Machine-learning estimates, not calculations

crystal; theory; remark; work of separation [J/m²]
P63/mcm Zr5Al3C(0001) on Fm-3m LaH2(111); ML-estimated r2SCAN+rVV10; -; 1.95
P6/mmm SrPd5(0001) grown on P212121 KAs(001); ML-estimated r2SCAN+rVV10; this method failed a lab check: work of separation; 1.55
CuZn(110) on BaO-ended BaTiO3(001) (cubic perovskite structure); ML-estimated r2SCAN+rVV10; this method failed a lab check: a work of adhesion's change between two substrates; 0.67
I4/mmm TiAl3(001) grown on P63mc GaN(11-20); ML-estimated r2SCAN+rVV10; this method failed a lab check: work of separation; 3.05
I41/amd YPO4(100) grown on Pnma SrZnO2(001); ML-estimated r2SCAN+rVV10; -; 1.97
Pm-3m TaIr3(110) on Pm-3m SrTl(110); ML-estimated r2SCAN+rVV10; -; 3.29
Cmcm BaPdS2(110) grown on Pnnm OsAs2(010); ML-estimated r2SCAN+rVV10; -; 0.77
Fm-3m Ir2P(100) grown on R-3 CaSnO3(0001); ML-estimated r2SCAN+rVV10; this method failed a lab check: work of separation; 1.2
P42/mnm MoO2(100) grown on Pm-3m VTc(111); ML-estimated r2SCAN+rVV10; -; 2.93
C2/c ZrMo2O8(20-1) grown on Fddd BaAu2P4(011); ML-estimated r2SCAN+rVV10; -; 0.84
P-31c Ti6O(0001) grown on Pm-3m PrB6(111); ML-estimated r2SCAN+rVV10; -; 3.79
R-3m HgIn(10-14) grown on Fm-3m TaC(100); ML-estimated r2SCAN+rVV10; -; 1.17
Ag(001) on top of niobium monoxide-type NbO(110); ML-estimated r2SCAN+rVV10; this method has passed no lab check, and failed one on pairs that react; 2.04
Pnma MoO3(100) grown on Pnma BaCu2S2(001); ML-estimated r2SCAN+rVV10; -; 0.72
P63/mmc Pt2B(0001) grown on Pa-3 PdAs2(111); ML-estimated r2SCAN+rVV10; -; 2.39
F-43m InAs(100) on F-43m ScPtSb(100); ML-estimated r2SCAN+rVV10; -; 1.94
Im-3m Mo(110) grown on P6/mmm AlB2(10-12); ML-estimated r2SCAN+rVV10; -; 4.02
Pnma SrTa2O6(100) grown on Pm-3m SrTiO3(100); ML-estimated r2SCAN+rVV10; -; 1.36
Fm-3m HfB12(110) grown on I-42d CuGaS2(110); ML-estimated r2SCAN+rVV10; this method failed a lab check: work of separation; 2.33
Im-3m W(110) grown on P42/mnm ZnSb2O6(100); ML-estimated r2SCAN+rVV10; this method failed a lab check: work of separation; 4.12
Fm-3m Rh2P(111) grown on Pm-3m LiTl(110); ML-estimated r2SCAN+rVV10; -; 2.07
I-42d CuInSe2(101) on I4/mmm Ba2ZnN2(110); ML-estimated r2SCAN+rVV10; -; 1.21
Cu(111) on Mo2B(101) (CuAl2 structure); ML-estimated r2SCAN+rVV10; this method has passed no lab check, and failed one on pairs that react; 3.6
P63/mmc Tl(10-10) grown on I41/amd ThSiO4(110); ML-estimated r2SCAN+rVV10; this method failed a lab check: work of separation; 0.49
P4/mmm CoPt(001) on P4/nmm SnO(001); ML-estimated r2SCAN+rVV10; this method failed a lab check: work of separation; 2
Cmcm Fe3Al2Si4(001) grown on P6/mmm TaB2(0001); ML-estimated r2SCAN+rVV10; -; 4.54
P4/mbm Hf3Si2(110) grown on Pbam Y4C5(010); ML-estimated r2SCAN+rVV10; -; 3.8
Pbam Ru5Si3(110) grown on Cc Cu2GeSe3(010); ML-estimated r2SCAN+rVV10; this method failed a lab check: work of separation; 2.52
Pd(001) on Al-ended Ti3AlC2(0001) (312 MAX structure); ML-estimated r2SCAN+rVV10; this method has passed no lab check, and failed one on pairs that react; 5.06
Pm-3m HfIr3(100) grown on P42/ncm AuI(001); ML-estimated r2SCAN+rVV10; this method failed a lab check: work of separation; 1.32
C2/m Ni3Sn4(20-1) on P63/mmc Zr3Al3C5(0001); ML-estimated r2SCAN+rVV10; -; 2.42
Pnma HfSi(210) on P42/nmc ZrO2(001); ML-estimated r2SCAN+rVV10; this method failed a lab check: work of separation; 1.83